Approximate values: calculated results with some random noise added.

The approximate HSE06 + spin-orbit coupling prediction for the impurity segregation energy from the bulk of Ga_Si in the film at the a-Ti0.50Si0.50/Si interface (wide sample 6, site 10, coordination: 5 Ti, 3 Si) is -1.3 eV.
In approximate r²SCAN (VASP, relaxed), the impurity segregation energy from the bulk associated with the Al-on-Si defect in atomic layer 3 (site 2, next to 4 Si atoms) of the Si/amorphous Ti0.50Si0.50 junction, sample 26 is -1.0 eV.
Estimated impurity segregation energy from the bulk for Al for Si in the film (site 11, with 7 Ti and 3 Si as neighbours) at a contact of amorphous Ti0.50(Si,Ge)0.50 on Si0.5Ge0.5, wide sample 3 (approximate r²SCAN (VASP, relaxed)): about -0.71 eV.
For the P-on-Si defect in atomic layer 4 (site 1, next to 4 Si atoms) of the Si/amorphous Ti0.33Si0.67 junction, sample 3, approximate r²SCAN (Ansatz, on VASP's structure, k points: 4) gives the impurity segregation energy from the bulk as -0.53 eV.
Entry for the Ga-on-Si defect in atomic layer 3 (site 3, next to 4 Si atoms) of the Si/amorphous Ni0.50Si0.50 junction, sample 4: approximate r²SCAN (Ansatz, unrelaxed) impurity segregation energy from the bulk = about -0.17 eV.
We consider Se replacing Ge at site 3 of an amorphous Ti0.50(Si,Ge)0.50 film in contact with Si0.5Ge0.5 (sample 1, coordination: 3 Ti, 1 Ge, 2 Si), for which the approximate r²SCAN (VASP, relaxed) impurity segregation energy from the bulk is -1.55 eV.
Checked the approximate r²SCAN (VASP, relaxed, spin orbit: False) impurity segregation energy from the bulk for the indium dopant replacing silicon at film site 1, next to 3 Ti and 3 Si atoms, in sample 13 of an amorphous Ti0.50Si0.50 contact to silicon and got -1.1 eV.
For the impurity segregation energy from the bulk for substitutional Ga on Ge site 5 of plane 3, with 2 Ge and 2 Si nearest neighbors, in wide sample 7 of an amorphous Ti0.50(Si,Ge)0.50 contact to Si0.5Ge0.5, the approximate HSE06 + spin-orbit coupling (Ansatz) value is -0.41 eV.
For the impurity segregation energy from the bulk of the As-on-Si defect in atomic layer 3 (site 4, next to 4 Si atoms) of the Si/amorphous Ti0.50Si0.50 junction, sample 14, approximate r²SCAN (VASP, unrelaxed, k points: 4) yields -0.7 eV.
The approximate r²SCAN (VASP, unrelaxed, k points: 2) value of the impurity segregation energy from the bulk for B for Ge in plane 2 (site 2, with 2 Ge and 2 Si as neighbours) at a contact of amorphous Ti0.62(Si,Ge)0.38 on Si0.5Ge0.5, sample 1 is about -0.05 eV.
With approximate r²SCAN (VASP, relaxed), the impurity segregation energy from the bulk for Se in a void on the film side of the a-Ti0.50(Si,Ge)0.50/Si0.5Ge0.5 interface (sample 21, site 2, coordinated by 2 Ti, 4 Ge and 2 Si) is about -2.67 eV.
In approximate r²SCAN (VASP, unrelaxed, k points: 2), the impurity segregation energy from the bulk associated with B in a void of the film (site 2, with 3 Ti, 2 Ge and 4 Si as neighbours) at a contact of amorphous Ti0.50(Si,Ge)0.50 on Si0.5Ge0.5, sample 16 is about -0.14 eV.
